Surrogate-model predictions

estimated r²SCAN predicts that O-vacancy-assisted migration of O-site C in polar orthorhombic HfO2 (#29) (q=+2) has a migration barrier of 1.38 eV.